Surrogate-model predictions

Hf₂S (101̄0) [P6₃/mmc] on top of Ca₃GeO (110) [Imma] | ML-predicted r2SCAN+rVV10 (remark: this method failed a lab check: work of separation) | interface separation energy: 1.86 J/m2
P6222 NbSi2(0001) on P63/mmc Nb4AlC3(0001) | ML-predicted r2SCAN+rVV10 | interface separation energy: 4.71 J/m2
Y(0001) on HfSi(111) (FeB structure) | ML-predicted r2SCAN+rVV10 (remark: this method has passed no lab check, and failed one on pairs that react) | work of interfacial separation per unit area: 2.72 J/m2
Pm-3m ScPt(110) on Fm-3m ThN(110) | ML-predicted r2SCAN+rVV10 | interface separation energy: 2.29 J/m2
NiSb₂ (010) [Pnnm] on top of TiC (100) [Fm3̄m] | ML-predicted r2SCAN+rVV10 | interface separation energy: 1.18 J/m2
ZrC (100) [Fm3̄m] on top of W₅Si₃ (110) [I4/mcm] | ML-predicted r2SCAN+rVV10 | interface separation energy: 3.93 J/m2
Ti₅Si₃ (101̄1) [P6₃/mcm] on top of Ti₂AlN (101̄0) [P6₃/mmc] | ML-predicted r2SCAN+rVV10 | interface separation energy: 2.33 J/m2
RbDyS₂ (101̄1) [R3̄m] on top of Th₂N₂Te (102) [I4/mmm] | ML-predicted r2SCAN+rVV10 | interface separation energy: 0.75 J/m2
YSi₂ (112̄0) [P6/mmm] on top of TaN (101̄0) [P6̄m2] | ML-predicted r2SCAN+rVV10 | interface separation energy: 1.51 J/m2
Pt (110) [Fm3̄m] on top of Sr₃SiO (010) [Pnma] | ML-predicted r2SCAN+rVV10 (remark: this method failed a lab check: work of separation) | interface separation energy: 2.57 J/m2
Bi₂Al₄O₉ (010) [Pbam] on top of BP (110) [F4̄3m] | ML-predicted r2SCAN+rVV10 | interface separation energy: 0.69 J/m2
BaSnO₃ (110) [Pm3̄m] on top of Co₃O₄ (110) [Fd3̄m] | ML-predicted r2SCAN+rVV10 | interface separation energy: 2.61 J/m2
Mn₂Au (103) [I4/mmm] on top of Nb₃Sn (111) [Pm3̄n] | ML-predicted r2SCAN+rVV10 | interface separation energy: 2.91 J/m2
Pm-3m TbZn(111) on Pm-3m FeNi3(111) | ML-predicted r2SCAN+rVV10 | interface separation energy: 3.41 J/m2
ZnAl₂Te₄ (100) [I4̄] on top of GaSb (100) [F4̄3m] | ML-predicted r2SCAN+rVV10 | interface separation energy: 0.94 J/m2
ZrW₂ (111) [Fd3̄m] on top of WTe₂ (001) [Pmn2₁] | ML-predicted r2SCAN+rVV10 | interface separation energy: 1.93 J/m2